Surrogate-model predictions

Q: What does ML-r2SCAN+rVV10 give for the cubic CoGa (110)/orthorhombic TlAgTe (100) interface (remark: this method failed a lab check: work of separation)?
A: The interface separation energy is 1.06 J m⁻².

Task: estimate the ML-r2SCAN+rVV10 result for the fcc Au (110)/hexagonal Ni<sub>3</sub>N (11-21) interface.
Answer: interface separation energy 2.76 J m⁻²

Q: What does ML-r2SCAN+rVV10 give for I41/a ZrGeO4(112) on Pmn21 Ag3PS4(100)?
A: The interface separation energy is 0.81 J m⁻².

Q: What does ML-r2SCAN+rVV10 give for W-terminated tungsten carbide-structured WC (0001) covered by Tl (0001) (remark: this method has passed no lab check, and failed one on pairs that react)?
A: The work of interfacial separation per unit area is 2.17 J m⁻².